Machine-learning estimates, not calculations

zinc blende cadmium(II) telluride, Te_Cd–Fe_i center by ML-estimated HSE06 (remark: shallow levels aren't counted) -> ε(+1/0) − Ev 0.99 eV
cubic diindium trioxide, Al_In–Na_In center by surrogate HSE06 (remark: shallow levels aren't counted) -> ε(-1/-2) − Ev 1.39 eV
HfO2 (hafnium(IV) oxide) (Pca2_1, No. 29), Hf_O–W_Hf center by estimated HSE06 (remark: shallow levels aren't counted) -> ε(-4/-5) − Ev 5.82 eV
wurtzite gallium mononitride, F_N–N_Ga center by ML-HSE06 -> E_bind ((F_N–N_Ga)^-1 from F_N^0 + N_Ga^-1, positive = bound) 3.05 eV
LiTaO3 (R3c), N migration by the interstitial mechanism, rhombohedral, charge -1 by surrogate HSE06 -> migration barrier 1.06 eV
diamond cubic Si (Fd-3m), Ag on Si's site next to interstitial Li by ML-predicted HSE06 (remark: shallow levels aren't counted) -> ε(0/-1) − Ev 0.77 eV
3C-carborundum, migration of the Zr_Si–V_Si pair, +4 charge state by ML-predicted r2SCAN -> migration barrier 5.06 eV
sinoite (disilicon dinitride oxide), Ge_Si–Si_i center by ML-predicted HSE06 (remark: shallow levels aren't counted) -> ε(+1/0) − Ev 2.95 eV
rhombohedral perovskite lanthanum aluminium oxide, Ag_La–Sc_La center by surrogate HSE06 -> E_bind (neutral pair from neutral constituents, positive = bound) 0.28 eV
α-quartz germanium(IV) oxide (P3_121, No. 152), In_Ge–S_O center by surrogate HSE06 (remark: shallow levels aren't counted) -> ε(+1/0) − Ev 2.16 eV
InGaZnO4 (P2/m), B on In's site next to Li on Ga's site, an ordered alloy by ML-predicted HSE06 -> E_bind ((B_In–Li_Ga)^-1 from B_In^0 + Li_Ga^-1, positive = bound) 0.58 eV
hexagonal boron nitride, migration of the Cl_N–V_N pair, +3 charge state by ML-r2SCAN -> migration barrier 5.16 eV